ML estimates for real and hypothetical materials:

When orthorhombic Mo8TaZr3 [Immm] is calculated with ML-r2SCAN, the minimum Drude plasma frequency over polarization directions is 5.22 eV.
When orthorhombic Ge2Ni8Sb [Immm] is calculated with ML-r2SCAN, the minimum Drude plasma frequency over polarization directions is 3.39 eV.
We ran ML-r2SCAN on orthorhombic Ca5IrRh2 [Pbam] and found that its minimum Drude plasma frequency over polarization directions is 1.86 eV.
When trigonal GaHfNV [P-3m1] is calculated with ML-r2SCAN, the minimum Drude plasma frequency over polarization directions is 1.68 eV.
When tetragonal MgRh3Si4Sn2 [P-4m2] is calculated with ML-r2SCAN, the minimum Drude plasma frequency over polarization directions is 3.54 eV.
We ran ML-r2SCAN on tetragonal B4CuGa3Sr2 [P-4m2] and found that its minimum Drude plasma frequency over polarization directions is 2.15 eV.
We ran ML-r2SCAN on monoclinic Au2In2Ni7 [C2/m] and found that its minimum Drude plasma frequency over polarization directions is 3.94 eV.
When Ge4Ga5Sn [P4/nmm] is calculated with ML-r2SCAN, the minimum Drude plasma frequency over polarization directions is 3.32 eV.
When Ti3TaRe8 [Immm] is calculated with ML-r2SCAN, the minimum Drude plasma frequency over polarization directions is 4.14 eV.
When orthorhombic Ca4LaZn2 [Cmmm] is calculated with ML-r2SCAN, the minimum Drude plasma frequency over polarization directions is 2.30 eV.
We ran ML-r2SCAN on hexagonal BaBi2LaNi2 [P63/mmc] and found that its minimum Drude plasma frequency over polarization directions is 1.05 eV.
We ran ML-r2SCAN on AgPt5Se8 [F-43m] and found that its minimum Drude plasma frequency over polarization directions is 2.21 eV.
We ran ML-r2SCAN on orthorhombic Ir3SiZn2 [Cmmm] and found that its minimum Drude plasma frequency over polarization directions is 5.46 eV.
When monoclinic B2Pt3Rh [C2/m] is calculated with ML-r2SCAN, the minimum Drude plasma frequency over polarization directions is 4.52 eV.
We ran ML-r2SCAN on monoclinic Co2Ge5Mn3 [C2/m] and found that its minimum Drude plasma frequency over polarization directions is 2.03 eV.
We ran ML-r2SCAN on Nb28In8Ga8Ag3Rh21 [P3m1] and found that its minimum Drude plasma frequency over polarization directions is 1.26 eV.
When tetragonal AuY2Zn7 [P-4m2] is calculated with ML-r2SCAN, the minimum Drude plasma frequency over polarization directions is 5.26 eV.
We ran ML-r2SCAN on tetragonal Nb2Pd3Y [P4/mmm] and found that its minimum Drude plasma frequency over polarization directions is 3.91 eV.
We ran ML-r2SCAN on orthorhombic Ag3Ba6Pd3V8 [Immm] and found that its minimum Drude plasma frequency over polarization directions is 1.01 eV.
When cubic N2Ni4Y [Fm-3m] is calculated with ML-r2SCAN, the minimum Drude plasma frequency over polarization directions is 2.58 eV.
We ran ML-r2SCAN on orthorhombic BeCoIrNb [Pmmm] and found that its minimum Drude plasma frequency over polarization directions is 3.34 eV.
When rhombohedral GeRu3Y2 [R-3m] is calculated with ML-r2SCAN, the minimum Drude plasma frequency over polarization directions is 3.23 eV.
We ran ML-r2SCAN on orthorhombic IrNiZr2 [Amm2] and found that its minimum Drude plasma frequency over polarization directions is 3.70 eV.
When tetragonal Ge3InLa4Pd4 [I-4] is calculated with ML-r2SCAN, the minimum Drude plasma frequency over polarization directions is 2.02 eV.